Estimates for ideal, clean interfaces

Q: What does estimated r2SCAN+rVV10 give for P6/mmm NdGa$_{2}$ (10$\bar{1}$2) on top of Pca2$_{1}$ PtGeSe (100) (remark: this method failed a lab check: work of separation)?
A: The interfacial work of separation is 2.17 J/m^2.